Crystal; Symmetry; Theory; Static dielectric constant ε0
BaLa4Hf4O15; P-3; ML-r2SCAN; 29.3
Nb3 O8 Rb1; #15; ML-r2SCAN; 21.3
Ge1 Ni1 O5 Ru1; #9; ML-r²SCAN+U and HSE06; 14.3
Ge1 Mg2 N4 Si1; #82; ML-r2SCAN; 8.5
Al1 F5 Ni1; #85; ML-r²SCAN and HSE06; 5.17
Mg1 Ra1 S5 V1; #14; ML-r2SCAN; 11.0
As1 B4 Sb3; #215; ML-r²SCAN and r²SCAN+rVV10; 11.5
Mg2ZnSiS4; I-4; ML-r²SCANh; 7.5
Sn1 Te8 Zr3; #1; ML-r2SCAN; 23.8
Na2 O3 Re1; #36; ML-r2SCAN; 7.4
Be4 O5 Sr1; #14; ML-r²SCANh; 9.5
Y8AsP3O18; P1; ML-r²SCANh; 13.6
C2 Ca1 Hf15 O35; #2; ML-r2SCAN; 17.9
O6 Si1 Sr2 Ti1; #19; ML-r²SCAN and HSE06; 19.6
Fe1 Na1 O8 W2; #12; ML-r²SCAN+U and HSE06; 12.1
Ca2 Ge1 S4 Sn1; #8; ML-r²SCAN and r²SCAN+rVV10; 29.8
Ag4 K3 Li1 S12 Zr4; #2; ML-r2SCAN; 21.7
Ge1 Ho2 Mg1 O6; #26; ML-HSE06; 12.4
Ag3 Te3 Y1; #9; ML-r2SCAN; 17.1
In1 Li1 S3 Zn1; #160; ML-r²SCAN and PBEsol+U; 11.0
BaZnO₂ (barium zinc oxide); #152; ML-HSE06; 13.6
Al6 O12 Ra4 Se1; #217; ML-HSE06; 10.8
Ag2CaGeTe4; I-42m; ML-r²SCAN and r²SCAN+rVV10; 11.7
InAgO2; R-3m; ML-HSE06; 8.2